Approximate values from a learned model (not first-principles results).

Crystal	Space group	System	Functional	Result
Cs3Pb2US6	C2/m	(001) surface	an ML model of the study of adsorption in HSE06 (starting from r2SCAN+rVV10's structures)	hybrid-DFT (HSE06) adsorption energy for *H 0.31 eV
trigonal Al2Ni3Zn(01-12) surface	P-3m1, No. 164	-	ML-RPBE	E_ads(H) from RPBE -0.35 eV